LiTaRu2Ge2 (P-3m1) by ML-r²SCAN -> compression modulus 174 GPa